Machine-learning estimates, not calculations

formula	functional	remark	ideal work of separation (W_sep) [J/m²]
K2PtCl4(111)/ZnSiN2(100) interface	ML-r2SCAN+rVV10	-	0.75
SrTl(111)/Ba2MgWO6(111) interface	ML-r2SCAN+rVV10	this method failed a lab check: work of separation	1.82
ScNi2(111)/ScPt3(111) interface	ML-r2SCAN+rVV10	-	4.14
Pnma PdGe(101) on P63/mmc VP(10-10)	ML-r2SCAN+rVV10	-	2.02